Surrogate-model predictions

With surrogate HSE06, we obtain for Si at a site normally held by S with the Cl-on-S substitution as its nearest neighbour in 2H-MoS2 in P63/mmc a binding energy (attraction positive) for Cl_S(+1) + Si_S(0) → Cl_S–Si_S(+1) of 0.15 eV. With surrogate HSE06, we obtain for C on As's site next to Y on Ga's site in CuAu-I ordered InGaAs2 in P-4m2 (an ordered alloy) a E_B (neutral) of 0.31 eV. Calculations on K on Si's site next to Nb on Si's site in HfSiO4 in I41/amd with ML-estimated HSE06 yield a binding energy evaluated at the conduction band's bottom of -0.62 eV. Calculations on B on Ge's site next to Sb on Ge's site in germanium with ML-HSE06 yield a binding energy (positive if they attract) (between neutral defects) of 1.09 eV. With ML-estimated HSE06, we obtain for an As_O substitution paired with substitutional Si on the Zn sublattice in zincite (ZnO) a binding energy with pair and constituents neutral of 2.47 eV. With ML-estimated HSE06, we obtain for Sr at a site normally held by Zr directly beside Be at a site normally held by Zr in monoclinic ZrO2 a binding energy of the complex formed via Be_Zr(-2) + Sr_Zr(-2) → Be_Zr–Sr_Zr(-4) of -0.06 eV. With ML-estimated HSE06, we obtain for Mo on Al's site next to Sr on Al's site in wurtzite AlN an energy lowering upon pairing, Mo_Al(+2) + Sr_Al(0) → Mo_Al–Sr_Al(+2) of 1.37 eV. With ML-HSE06, we obtain for F substituting for O next to an extra, interstitial C atom in rutile (TiO2) a complex binding energy for total charge -2 of 0.34 eV. Calculations on the La_Sr-N_O complex in tetragonal SrTiO3 with ML-HSE06 yield a fixed-charge binding energy for La_Sr(+1) + N_O(+7) → La_Sr–N_O(+8) of -0.27 eV. With ML-estimated HSE06, we obtain for an extra Cl atom between lattice sites with Co at a site normally held by Si as its nearest neighbour in 4H-SiC a binding energy, neutral complex from neutral partners of 3.49 eV. With ML-HSE06, we obtain for La on the Hf site paired with S at an O site in HfO2 in Pca21 a binding energy (positive if they attract) (La_Hf(-1) + S_O(0) → La_Hf–S_O(-1)) of 0.25 eV. With estimated HSE06, we obtain for a nearest-neighbor pair of Zn substituting for Y and Na in place of one Y atom in bixbyite Y2O3 a binding energy, neutral complex from neutral partners of 1.21 eV. With surrogate HSE06, we obtain for a nearest-neighbor pair of interstitial hydrogen and substitutional sulfur on the oxygen sublattice in Cu2O in Pn-3m a fixed-charge binding energy for S_O(0) + H_i(0) → S_O–H_i(0) of -0.06 eV. With ML-HSE06, we obtain for a hafnium atom occupying a carbon site paired with an In_C substitution in C in Fd-3m a binding energy for Hf_C(+1) + In_C(0) → Hf_C–In_C(+1) of 3.38 eV. With ML-predicted HSE06, we obtain for Lu on In's site next to interstitial O in bixbyite In2O3 in Ia-3 an energy released by the reaction Lu_In(0) + O_i(0) → Lu_In–O_i(0) of 0.48 eV. With surrogate HSE06, we obtain for a complex of boron replacing a silicon atom and gallium replacing a silicon atom in diamond cubic Si in Fd-3m a binding energy (positive if they attract) (B_Si(-1) + Ga_Si(-1) + h⁺ → B_Si–Ga_Si(-1)) of -0.02 eV.